Surrogate-model predictions

formula; symmetry; system; theory; result
2H-MoS2; P63/mmc; Cl_S substitution next to substitutional Cu on the Mo sublattice; surrogate HSE06; binding energy (positive if they attract) (between neutral defects) 1.86 eV
bixbyite In2O3; -; interstitial Cu atom directly beside Be occupying one In site; ML-HSE06; binding energy of the pair in charge state +2 1.68 eV
BN; F4̄3m; complex formed by a vanadium interstitial defect and an As-on-B substitution; surrogate HSE06; binding energy (positive if they attract) (between neutral defects) 2.51 eV
rutile SnO2; -; S on O's site next to interstitial O; ML-HSE06; binding energy of the complex formed via S_O(+4) + O_i(0) → S_O–O_i(+4) 3.2 eV
crystalline InGaZnO4, with Ga and Zn ordered in rows; -; La_Ga-P_O pair; ML-estimated HSE06; stabilization energy of the pair in La_Ga(0) + P_O(-1) → La_Ga–P_O(-1) -0.07 eV
4H-SiC; P63mc; Al_Si-F_C complex; ML-predicted HSE06; binding energy (attraction positive) for Al_Si(-1) + F_C(+1) → Al_Si–F_C(0) 1.39 eV
monoclinic ZrO2; P21/c; Sb_Zr-Sn_Zr pair; surrogate HSE06; neutral binding energy 0.08 eV
zinc-blende GaP; -; complex of substitutional molybdenum on the gallium sublattice and a chromium atom at an interstitial site; ML-estimated HSE06; binding energy evaluated at mid-gap 0.8 eV
diamond cubic Si; Fd-3m; N on the Si sublattice immediately neighbouring Pd occupying one Si site; ML-HSE06; reaction energy gain for N_Si(+1) + Pd_Si(0) → N_Si–Pd_Si(+1) 1.5 eV
germanium-I; -; vanadium interstitial paired with Sn on a lattice site; ML-HSE06 hybrid DFT; binding energy (isolated defects minus complex) for E_F at midgap 0.12 eV
hexagonal GaN; -; nearest-neighbour pair of Hf at a site normally held by Ga and the Ni_i defect; ML-predicted HSE06; binding energy of the +3 complex -1.09 eV
bulk 2H-WS2; -; substitutional carbon on the tungsten sublattice next to fluorine at a sulfur site; ML-HSE06; binding energy (positive if they attract) (Fermi level at the conduction band's bottom) 1 eV